# A fitted model's guesses for materials that may not exist

Q: What does ML-r2SCAN+rVV10 with HSE06 band edges give for the Pd (110)–ML GaTe interface (remark: this method failed a lab check)?
A: The n-type Schottky barrier height is 0.98 eV.

Task: estimate the ML-r2SCAN+rVV10 with HSE06 band edges result for the Tl (0001)–ML SnS interface (remark: this method failed a lab check).
Answer: n-type Schottky barrier height 0.63 eV